Calculated results with some random noise added

* zinc selenide (space group F-43m, No. 216), P diffusing interstitially, zinc-blende, +1 charge state: approximate r2SCAN E_mig for 3D diffusion 0.06 eV
* beta-gallium oxide (space group C2/m, No. 12), (S(O) + F(O)) complex: approximate HSE06 pairing energy for F(O)[+] + S(O)[0] → (F(O)-S(O))[+] (energy cost of separating the pair) -0.15 eV
* zinc-blende indium phosphide, (Sn(In) + Si(In)) complex: approximate HSE06 pairing energy for Si(In)[+] + Sn(In)[+] → (Si(In)-Sn(In))[2+] (energy cost of separating the pair) 0.2 eV
* alpha-Al2O3 (space group R-3c), C on O's site next to F on O's site: approximate HSE06 (remark: C_O–F_O(-1) has rearranged away from the named sites) ε(0/-) − Ev 4.56 eV
* zinc-blende gallium arsenide, (V(As) + N(As)) complex: approximate HSE06 (remark: N_As–v_As can rearrange into a lower defect; v_As can rearrange into a lower defect) pairing energy for N(As)[0] + V(As)[+] → (N(As)-V(As))[+] (energy cost of separating the pair) -0.17 eV
* zircon-type hafnium silicate, (Ti(Hf) + N(O)) complex: approximate HSE06 (remark: N_O–Ti_Hf(+4) may not be converged; the host may rearrange around N_O–Ti_Hf(+4)) pairing energy for N(O)[4+] + Ti(Hf)[0] → (N(O)-Ti(Hf))[4+] (energy cost of separating the pair) 1.56 eV
* cubic aluminum arsenide, (Te(As) + O(As)) complex: approximate HSE06 pairing energy for O(As)[+] + Te(As)[+] → (O(As)-Te(As))[2+] (energy cost of separating the pair) 0.19 eV
* boron nitride (space group F-43m, No. 216), Mn diffusing interstitially, zinc-blende, neutral, unpaired electrons: 1: approximate HSE06 (remark: If the spin changes on the way, to 3 unpaired electrons, the barrier in r2SCAN could be as low as 1.60 eV; If the spin changes on the way, to 3 unpaired electrons, the barrier in HSE06 could be as low as 1.38 eV) E_mig for 3D diffusion 1.88 eV